Output of a DFT surrogate for real and hypothetical materials (not simulated directly)

C14H26F4O8S (space group P1) / ML-r2SCAN+rVV10 shifted to the HSE06 gap / long-wavelength refractive-index anisotropy: 0.032
W$_{2}$SeO$_{3}$ (space group P$\bar{6}$m2, no. 187) / ML-r2SCAN shifted to the HSE06 gap + spin-orbit coupling / long-wavelength refractive-index anisotropy: 0.75
C12H28N6NiS2 (space group P-1) / ML-r2SCAN+rVV10 shifted to the HSE06 gap / long-wavelength refractive-index anisotropy: 0.149
AlLa$_{3}$Se$_{6}$ (space group Cmc2$_{1}$, no. 36) / ML-r2SCAN+rVV10 shifted to the HSE06 gap / long-wavelength refractive-index anisotropy: 0.044
SrCuAs2O7 (space group P21/c) / ML-r2SCAN shifted to the HSE06 gap / long-wavelength refractive-index anisotropy: 0.049
Hg11Ga4As4Br16 (space group C2/m) / ML-r2SCAN+rVV10 shifted to the HSE06 gap / long-wavelength refractive-index anisotropy: 0.264
NbOI (space group R-3m) / ML-r2SCAN+rVV10 shifted to the HSE06 gap / long-wavelength refractive-index anisotropy: 0.239
PbTi$_{9}$O$_{20}$ (space group C2/m, no. 12) / ML-r2SCAN shifted to the HSE06 gap / long-wavelength refractive-index anisotropy: 0.149
MoO$_{2}$H (space group R3m, no. 160) / ML-r2SCAN+U shifted to the HSE06 gap / long-wavelength refractive-index anisotropy: 0.131
MoPbGaO$_{6}$ (space group P4$_{2}$nm, no. 102) / ML-r2SCAN+U shifted to the HSE06 gap / long-wavelength refractive-index anisotropy: 0.133
Ce$_{2}$MgRb$_{2}$Se$_{6}$ (space group R$\bar{3}$, no. 148) / ML-r2SCAN+rVV10 shifted to the HSE06 gap / long-wavelength refractive-index anisotropy: 0.29
LaHfO2N (space group I212121) / ML-r2SCAN shifted to the HSE06 gap / long-wavelength refractive-index anisotropy: 0.131
Gd$_{5}$La$_{3}$O$_{12}$ (space group P1, no. 1) / ML-r2SCAN shifted to the HSE06 gap / long-wavelength refractive-index anisotropy: 0.0024
C7H7NbO3 (space group Cc) / ML-r2SCAN+rVV10 shifted to the HSE06 gap / long-wavelength refractive-index anisotropy: 0.116
C$_{8}$H$_{12}$CdN$_{6}$O$_{4}$S$_{2}$ (space group P2$_{1}$/c, no. 14) / ML-r2SCAN+rVV10 shifted to the HSE06 gap / long-wavelength refractive-index anisotropy: 0.29
Cs2TlTe2Cl4 (space group I4/mmm) / ML-r2SCAN+rVV10 shifted to the HSE06 gap / long-wavelength refractive-index anisotropy: 1.03
C$_{2}$H$_{2}$Cl$_{2}$N$_{2}$CaS$_{2}$ (space group P2$_{1}$2$_{1}$2$_{1}$, no. 19) / ML-r2SCAN+rVV10 shifted to the HSE06 gap / long-wavelength refractive-index anisotropy: 0.188
Ni$_{4}$Mg$_{3}$Fr$_{6}$F$_{20}$ (space group P$\bar{3}$m1, no. 164) / ML-r2SCAN shifted to the HSE06 gap / long-wavelength refractive-index anisotropy: 0.0025
Ge12H7LaN2O7 (space group Cc) / ML-r2SCAN+rVV10 shifted to the HSE06 gap / long-wavelength refractive-index anisotropy: 0.082
Cs2O3F (space group Amm2) / ML-r2SCAN+U shifted to the HSE06 gap / long-wavelength refractive-index anisotropy: 0.153
CaLiNaCl$_{4}$ (space group Imma, no. 74) / ML-r2SCAN+rVV10 shifted to the HSE06 gap / long-wavelength refractive-index anisotropy: 0.0107
K2CdTa2O7 (space group I4/mmm) / ML-r2SCAN shifted to the HSE06 gap / long-wavelength refractive-index anisotropy: 0.034
Cd$_{2}$MgSe$_{3}$ (space group Cc, no. 9) / ML-r2SCAN+rVV10 shifted to the HSE06 gap / long-wavelength refractive-index anisotropy: 0.0051
GeSbTe4Pb4I5 (space group P-3m1) / ML-r2SCAN+rVV10 shifted to the HSE06 gap / long-wavelength refractive-index anisotropy: 0.167
NdClF₈ (space group #2) / ML-r2SCAN+rVV10 shifted to the HSE06 gap / long-wavelength refractive-index anisotropy: 0.200
GeSc$_{2}$SnO$_{6}$ (space group R3, no. 146) / ML-r2SCAN shifted to the HSE06 gap / long-wavelength refractive-index anisotropy: 0.044
MnSc$_{2}$Sr$_{2}$F$_{12}$ (space group C2, no. 5) / ML-r2SCAN shifted to the HSE06 gap / long-wavelength refractive-index anisotropy: 0.0168
TlGdSi$_{2}$O$_{6}$ (space group C2/c, no. 15) / ML-r2SCAN shifted to the HSE06 gap / long-wavelength refractive-index anisotropy: 0.028
MgLaRbTe$_{3}$ (space group Cmcm, no. 63) / ML-r2SCAN+rVV10 shifted to the HSE06 gap / long-wavelength refractive-index anisotropy: 0.114
Al2PNiO6 (space group C2/c) / ML-r2SCAN+U shifted to the HSE06 gap / long-wavelength refractive-index anisotropy: 0.072
BiAuF$_{6}$ (space group C2/m, no. 12) / ML-r2SCAN+rVV10 shifted to the HSE06 gap / long-wavelength refractive-index anisotropy: 0.264
TcSbO2F8 (space group P21/c) / ML-r2SCAN+rVV10 shifted to the HSE06 gap / long-wavelength refractive-index anisotropy: 0.083